A fitted model's guesses for real and hypothetical materials (not calculations)

formula & symmetry & system & method & remark & result \\
\hline
SnRb$_2$O$_2$S & #63 & pair of S_Sn and Sn_S antisite defects, charge: 0 & ML-DFT-r2SCAN & - & E$_f$ (close antisite pair) 5.3 eV \\
Cd$_2$Na$_3$SbO$_6$ & #12 & - & ML-DFT-r2SCAN & - & hole effective mass m$_p$* 4 m_0 \\
ScW3C3 & Pm-3m & - & ML-DFT-PBEsol & - & modulus of rigidity 211 GPa \\
4H SiC (11$\bar{2}$0) with a VN (100) (Fm$\bar{3}$m) overlayer & - & - & ML-r²SCAN+rVV10 & this method failed a lab check & work of separation 2.6 J/m2 \\
amorphous Sb74Sr26 oxide & - & - & ML-DFT-r2SCAN & a learned potential made the glass & energy of formation per atom -2.1 eV/atom \\
amorphous SiScAlO$_x$ (Si:Sc:Al = 52:31:17) & - & - & ML-DFT-r2SCAN & a learned potential made the glass & energy of formation per atom -3.2 eV/atom \\
MgF$_2$ & #136 & aluminum replacing magnesium & ML-DFT-HSE06 & further charges may be stable & (1+/0) level relative to the valence band maximum 8.4 eV \\
MgCdSi$_2$Sb$_4$ & #82 & - & ML-DFT-r2SCAN & - & predicted band gap E$_g$ 1.0 eV \\
CaF$_2$ (110) (Fm$\bar{3}$m)/Sr$_2$NBr (10$\bar{1}$4) (R$\bar{3}$m) stack & - & - & ML-r²SCAN+rVV10 with HSE06 band edges & - & hole barrier from CaF$_2$ into Sr$_2$NBr -5.6 eV \\
Ti8Re13Ge7 & P4/nmm & neutral Ti vacancy, Ti-rich & ML-DFT-r2SCAN & - & formation energy 2.5 eV \\
amorphous Hf-Zn-O-N (cation ratio Hf:Zn = 81:19, N/(N+O) = 0.47) & - & - & ML-DFT-r2SCAN & a learned potential made the glass & ε(0) 24 \\
RbLaHgTe3 & R3 & - & ML-r²SCAN+rVV10 & - & predicted band gap E$_g$ 1.4 eV \\